Bi12 Cl2 Rh3 (space group #70) | ML-r²SCAN+rVV10 | bulk modulus K: 37.5 GPa
melt-quenched amorphous Ge₀.₇₆Y₀.₂₄O₁.₈₈ | ML-DFT (r2SCAN) (remark: a learned potential made the glass) | energy of formation: -2.44 eV/atom